Estimates, from a fitted model

For each compound: ML-estimated formation energy [eV atom⁻¹]; ML-estimated modulus of compression [GPa]; ML-estimated total thermal conductivity [W/(m K)]; ML-estimated Debye temperature [kelvin]; ML-estimated average atomic volume [Å³]
LuO₃Au: -2.06 151 5.1 310 12.9
F₂Xe₀.₉Eu₀.₁: -1.06 14.1 1.09 140 21
NiS₅: -0.21 23.8 4.49 270 20
KCu₂Pt₂: -0.14 103 48.9 250 17.8
Ca₃TiRuO₇: -2.86 139 1.92 480 12.1
CrSeO₅ (space group P2₁/m, #11): -1.29 49.8 5.1 410 12.7
EuTl₂Fe₂F₉: -2.73 48.7 1.04 240 15.9
thulium phosphide: -1.74 99 9.8 350 22
Na(CuS)₂: -0.62 56 6.1 280 17.3
B₂SnO₄F₂: -2.55 52 8.2 450 11.1
CdGa₁.₉₈Pt₀.₀₂O₄: -2.00 185 7.0 440 11.4
europium disilicate: -3.37 129 4.99 430 13.0
yttrium oxyiodide (space group Pnma, #62): -3.02 38.0 3.35 220 24
BaFe₂S₂.₈₆O₀.₁₄: -1.24 43.3 1.49 250 22
Ba₂NaI₅: -1.93 17.8 0.57 130 41
NdZnSIBr2: -1.64 25.0 0.63 160 31